Estimates for ideal, clean interfaces

{"compound": "Pnnm FeAs2(101) on R-3m CuAlO2(01-12)", "method": "ML-estimated r2SCAN+rVV10", "work of separation per unit area [J m⁻²]": 0.9}
{"compound": "cubic CoAl(111)/orthorhombic SrZnO₂(001) stack", "method": "ML-estimated r2SCAN+rVV10", "remark": "this method failed a lab check: work of separation", "work of separation per unit area [J m⁻²]": 1.9}
{"compound": "Im-3m Ta(100) on Pm-3m KHgF3(100)", "method": "ML-estimated r2SCAN+rVV10", "remark": "this method failed a lab check: work of separation", "work of separation per unit area [J m⁻²]": 4.6}
{"compound": "tetragonal TaO₂(100)/rhombohedral AlF₃(0001) stack", "method": "ML-estimated r2SCAN+rVV10", "remark": "this method failed a lab check: work of separation", "work of separation per unit area [J m⁻²]": 1.8}
{"compound": "CsCl-type TmTl(111)/tetragonal CaHCl(001) stack", "method": "ML-estimated r2SCAN+rVV10", "remark": "this method failed a lab check: work of separation", "work of separation per unit area [J m⁻²]": 0.5}
{"compound": "cementite-type Cr₃C(001)/orthorhombic Cu₃Sn(001) stack", "method": "ML-estimated r2SCAN+rVV10", "work of separation per unit area [J m⁻²]": 3.6}
{"compound": "tetragonal Ta₂Ni(101)/orthorhombic SiS₂(110) stack", "method": "ML-estimated r2SCAN+rVV10", "remark": "this method failed a lab check: work of separation", "work of separation per unit area [J m⁻²]": 2}
{"compound": "tetragonal SmSF(001)/tetragonal LaOF(001) stack", "method": "ML-estimated r2SCAN+rVV10", "work of separation per unit area [J m⁻²]": 1.6}
{"compound": "tetragonal Ba₂CaWO₆(110)/chalcopyrite MgGeP₂(001) stack", "method": "ML-estimated r2SCAN+rVV10", "work of separation per unit area [J m⁻²]": 1.4}
{"compound": "cubic LaNi₂(111)/monoclinic HfSe₃(001) stack", "method": "ML-estimated r2SCAN+rVV10", "remark": "this method failed a lab check: work of separation", "work of separation per unit area [J m⁻²]": 1.7}
{"compound": "tetragonal SnF₄(001)/trigonal CaMg₂Bi₂(0001) stack", "method": "ML-estimated r2SCAN+rVV10", "work of separation per unit area [J m⁻²]": 1}
{"compound": "Fd-3m Si(111) on P-3m1 Ba5Ta4O15(0001)", "method": "ML-estimated r2SCAN+rVV10", "work of separation per unit area [J m⁻²]": 0.4}
{"compound": "tetragonal Ga₂AsP(100) [zincblende (110)]/trigonal SrZn₂P₂(0001) stack", "method": "ML-estimated r2SCAN+rVV10", "work of separation per unit area [J m⁻²]": 0.7}
{"compound": "orthorhombic MoP₂(010)/cubic NaF(100) stack", "method": "ML-estimated r2SCAN+rVV10", "remark": "this method failed a lab check: work of separation", "work of separation per unit area [J m⁻²]": 0.2}
{"compound": "film of Ce(001) on Sc₂Si₂O₇(110)", "method": "ML-estimated r2SCAN+rVV10", "remark": "this method failed a lab check: a work of adhesion's change between two substrates", "interface separation energy [J m⁻²]": 1.3}
{"compound": "Fm-3m LaTe(100) on P-3m1 TiTe2(0001)", "method": "ML-estimated r2SCAN+rVV10", "work of separation per unit area [J m⁻²]": 1.1}